Estimated by a model fitted to DFT

zinc-blende GaAs, Cd_Ga-V_As pair | ML-estimated HSE06 | pair binding energy (Cd_Ga(-1) + v_As(+3) → Cd_Ga–v_As(+2)): 1.29 eV
Si-I, Mg substituting for Si beside an In_Si substitution | ML-predicted HSE06 (remark: shallow levels aren't counted) | energy of the 0/-1 transition above the valence band top: 0.56 eV
polar orthorhombic HfO2, Mg on Hf's site next to interstitial Ni | surrogate HSE06 (remark: shallow levels aren't counted) | position of the +2/+1 level above the VBM: 1.26 eV
bromellite (BeO), complex of substitutional gallium on the beryllium sublattice and selenium substituting for oxygen | ML-estimated HSE06 | binding energy of the +3 complex: -1.29 eV
4H-SiC, Ba_C–V_C complex, q = 0 | ML-estimated r2SCAN | kinetic barrier to long-range diffusion: 4.66 eV
hexagonal La2O3 in P-3m1, nearest-neighbour configuration of Y substituting for La and the K_La substitutional defect | ML-HSE06 | binding energy (positive if they attract) (K_La(-2) + Y_La(0) → K_La–Y_La(-2)): 0.13 eV
C in Fd-3m, Zn on interstitial sites in charge state 0, diamond-cubic | ML-HSE06 | migration enthalpy: 1.75 eV
monoclinic Ga2O3, Cu_Ga-Mo_Ga pair | ML-predicted HSE06 | binding energy (positive if they attract) (Cu_Ga(-2) + Mo_Ga(0) → Cu_Ga–Mo_Ga(-2)): 0.15 eV